Estimates for ideal, clean interfaces

Compound	Method	Remark	W_sep [J/m²]
Sr(001) on top of TaC(110)	estimated r²SCAN+rVV10	this method has passed no lab check, and failed one on pairs that react	2.68
V₆Si₅(110) (Ibam) deposited on ZrSi₂(001) (Cmcm)	estimated r²SCAN+rVV10	-	2.8
Pr₂O₃(100) (Ia3̄) deposited on SrZnF₄(001) (I4₁/a)	estimated r²SCAN+rVV10	-	1.06
Zr(0001) on top of B-terminated ScB₂(0001)	estimated r²SCAN+rVV10	this method has passed no lab check, and failed one on pairs that react	7.86
Nb₃Au(100) (Pm3̄n) deposited on Co₂MnSn(100) (Fm3̄m)	estimated r²SCAN+rVV10	-	4.46
P42/mnm RuO2(110) on I4/mmm Ba2PbO4(110)	estimated r²SCAN+rVV10	this method failed a lab check: work of separation	1.63
LaSe(100) (Fm3̄m) deposited on CaMg₂As₂(101̄1) (P3̄m1)	estimated r²SCAN+rVV10	this method failed a lab check: work of separation	0.88
La(111) on top of TaSi₂(0001)	estimated r²SCAN+rVV10	this method has passed no lab check, and failed one on pairs that react	3
Ti(0001) (P6₃/mmc) deposited on PtIn₂(110) (Fm3̄m)	estimated r²SCAN+rVV10	-	3.22
TaSi₂(0001) (P6₄22) deposited on Co₂B(110) (I4/mcm)	estimated r²SCAN+rVV10	-	4.89
Rh(111) on AlN(11−20) (wurtzite structure)	estimated r²SCAN+rVV10	this method failed its lab check	2.54
Pmmn CuTe(001) on P-3m1 AgScSe2(10-10)	estimated r²SCAN+rVV10	this method failed a lab check: work of separation	0.34
Sn(110) (I4₁/amd) deposited on Co(110) (Fm3̄m)	estimated r²SCAN+rVV10	-	2.92
Pd(001) on Mo2C(101) (ζ-Fe2N structure)	estimated r²SCAN+rVV10	this method has passed no lab check, and failed one on pairs that react	4.04
Ni(001) on Mg-ended MgB2(0001) (aluminium diboride structure)	estimated r²SCAN+rVV10	this method has passed no lab check, and failed one on pairs that react	3.54
Cu₂GeTe₃(121) (Imm2) deposited on NbPd₃(112) (I4/mmm)	estimated r²SCAN+rVV10	-	2.19
MoP(101̄1) (P6̄m2) deposited on IrSi(010) (Pnma)	estimated r²SCAN+rVV10	-	3.62
Hf(0001) (P6₃/mmc) deposited on Bi₂Te₂Se(0001) (R3̄m)	estimated r²SCAN+rVV10	this method failed a lab check: work of separation	1.97
HoRh(110) (Pm3̄m) deposited on MgV₂O₆(001) (C2/m)	estimated r²SCAN+rVV10	this method failed a lab check: work of separation	2.15
Ti₃AlN(111) (Pm3̄m) deposited on ZrH₂(101) (I4/mmm)	estimated r²SCAN+rVV10	-	3.1
Imma BaAg2(011) on P42/mnm SnO2(101)	estimated r²SCAN+rVV10	this method failed a lab check: work of separation	1.89
P4/nmm SrHBr(001) on I-42d AgGaSe2(101)	estimated r²SCAN+rVV10	-	0.2
Cu(111) on top of SrO(110)	estimated r²SCAN+rVV10	this method failed a lab check: a work of adhesion's change between two substrates	1.26
Fe(110) on Si-ended V3Si(111) (A15 structure)	estimated r²SCAN+rVV10	this method has passed no lab check, and failed one on pairs that react	4.25